Machine-learning estimates, not calculations

crystal	method	remark	work of separation [J/m²]
P63/mmc Zr3Al3C5(0001) on Pm-3m TbHg(111)	surrogate r2SCAN+rVV10	-	2.3
RhTe(10-10)/NaI(110) stack	surrogate r2SCAN+rVV10	this method failed a lab check: work of separation	0.2